# Estimates from a network trained on simulations for real and hypothetical materials (not first-principles results)

According to ML-r2SCAN meta-GGA, a (100)-oriented BiLa7Ca4O24 surface (P-4) has a VBM depth below vacuum of 4.72 eV.
At the ML-r²SCAN+rVV10 with HSE06 band edges level, the ZrC (100)/1L-MoSSe (Se side down) junction (remark: this method failed a lab check) shows a Schottky barrier height for electrons of 0.47 eV.